ML-r²SCAN+rVV10 predicts that MoLi3N3 [No. 9] has an estimated bandgap energy of 2.28 eV. ML-GGA-PBEsol gives a (01-12)-oriented surface of Zn4Ti5Hf [No. 166] an E_surf of 2.06 J m-2. ML-HSE06 + spin-orbit coupling predicts that the interface of In0.5625Al0.25Ga0.1875As0.25P0.75 with In0.5625Ga0.4375As0.9375Sb0.0625 on a (110) CdSe substrate (remark: this method failed a lab check) has a band offset CBM(second layer) − CBM(first layer) of -0.45 eV. ML-r²SCAN+rVV10 gives C12H8CoN10 [No. 12] an estimated bandgap energy of 1.41 eV. ML-r²SCAN gives Ir3NiLa2P4 [No. 115] a ħω_p of 3.49 eV. ML-r²SCAN+rVV10 predicts that 72.6SiO2-27.4Nb2O5 glass (mol%) (remark: a learned potential made the glass) has an E of 58 GPa. ML-HSE06 + spin-orbit coupling gives the interface of InAsP (87.5% P) with In0.125Al0.6875Ga0.1875As0.875P0.125 on a (110) Al0.0625Ga0.9375As substrate (remark: this method failed a lab check) a band offset VBM(first layer) − VBM(second layer) of 0.25 eV. ML-r²SCAN+rVV10 with HSE06 band edges gives In on Cd's site in MgCd4S5 [I-4] (in the growth that favours it most) (remark: further charges may be stable) a formation energy ΔE_f with the Fermi level at the center of the bandgap of -0.51 eV. ML-r²SCAN gives 38ZrO2-38MgO-24TiO2 glass (mol%) (remark: a learned potential made the glass) an ε_s of 20.0. ML-r²SCAN predicts that RuCr2Mn6Ti3 [No. 148] has a ħω_p of 2.41 eV. ML-r²SCAN gives Ca3Mg2In9 [Immm] a modulus of rigidity of 20.3 GPa. ML-r²SCAN+rVV10 predicts that Na (110) in contact with rhombohedral oxyfluoride-type YOF (0001) (remark: this method failed a lab check) has a work of separation W_sep of 0.27 J m-2. ML-r²SCAN+U gives Ba2VF6 [P21/c] a K_0 of 43.6 GPa. ML-r²SCAN+rVV10 predicts that Be7Sr3K14Ge7Te32 [No. 87] has a r2SCAN-BTE orientationally averaged lattice thermal conductivity at room temperature in the isotopically pure limit of 0.41 W m⁻¹ K⁻¹. ML-r²SCAN gives the (110) surface of SrCa2Ni [Cmcm] a work function Φ of 2.52 eV. ML-r²SCAN gives PbTiZr6Ba3O18 [No. 65] an average electron effective mass of 2.11 m0. ML-r²SCAN predicts that TaMnN2 [No. 8] has an E_f of -0.94 eV atom⁻¹. ML-PBE0 predicts that LiYSe2O8 [No. 82] has an electronic contribution to the dielectric constant of 3.15. ML-r²SCAN+rVV10 predicts that 79ZnO-14MgO-7ZrO2 glass (mol%) (remark: a learned potential made the glass) has an E of 96 GPa. ML-r²SCAN predicts that a (001)-oriented surface of Pt7La3 [No. 12] has a work function Φ of 3.33 eV. ML-r²SCAN gives Fe4Si12Sn2GeIr2 [No. 139] an estimated bandgap energy of 0.00 eV. ML-r²SCAN+rVV10 predicts that amorphous C71H23Si6 at 2.085 g/cm³ (remark: a learned potential made the glass) has an E of 177 GPa. ML-r²SCAN+rVV10 gives Ru (0001)/1L α-In2Se3 (tetrahedral In down) an unrelaxed separation energy per unit area of 2.20 J m-2. ML-GGA-PBEsol gives a (210)-oriented surface of NbScN2 [No. 62] a work function Φ of 3.38 eV.